The ML-estimated coefficient of linear thermal expansion associated with NbOsSb (F-43m) is 6.9 10⁻⁶/K. It is known that In2Ru3Se9 has an ML-estimated linear thermal expansion coefficient of 12.5 10⁻⁶/K.